Machine-learning estimates, not calculations

## trigonal Cs2PtC2(11-20)/orthorhombic SrCO3(101) interface
ML-estimated r2SCAN+rVV10 results
ideal work of separation (W_sep): 0.6 J/m^2

## orthorhombic NiSb2(010)/tetragonal NbP(103) interface
ML-estimated r2SCAN+rVV10 results
ideal work of separation (W_sep): 1.29 J/m^2

## Na(110)–VN(110) interface
ML-estimated r2SCAN+rVV10 results
remark: this method has passed no lab check, and failed one on pairs that react
separation work: 1.51 J/m^2

## orthorhombic V2C(010)/cubic Na2Te(111) interface
ML-estimated r2SCAN+rVV10 results
remark: this method failed a lab check: work of separation
ideal work of separation (W_sep): 0.99 J/m^2

## P63mc MoN(11-20) on P63/mmc CuS(0001)
ML-estimated r2SCAN+rVV10 results
ideal work of separation (W_sep): 2.44 J/m^2

## cubic GaSb(100)/tetragonal CaHBr(001) interface
ML-estimated r2SCAN+rVV10 results
ideal work of separation (W_sep): 0.16 J/m^2

## Cmcm CaAg(111) on P63/mmc Al5C3N(0001)
ML-estimated r2SCAN+rVV10 results
remark: this method failed a lab check: work of separation
ideal work of separation (W_sep): 0.89 J/m^2

## cubic Xe(100)/tetragonal Cu2CdSiTe4(001) interface
ML-estimated r2SCAN+rVV10 results
ideal work of separation (W_sep): 0.2 J/m^2

## cubic TiTc(100)/hexagonal LaGa2(10-11) interface
ML-estimated r2SCAN+rVV10 results
ideal work of separation (W_sep): 3.32 J/m^2

## cubic ThTe(111)/cubic CoSi2(111) interface
ML-estimated r2SCAN+rVV10 results
ideal work of separation (W_sep): 2.63 J/m^2

## Fm-3m Rh(111) on C2/m AlNbO4(20-1)
ML-estimated r2SCAN+rVV10 results
remark: this method failed a lab check: work of separation
ideal work of separation (W_sep): 0.84 J/m^2

## hexagonal TaSi2(10-10)/tetragonal TiAl(110) interface
ML-estimated r2SCAN+rVV10 results
ideal work of separation (W_sep): 3.4 J/m^2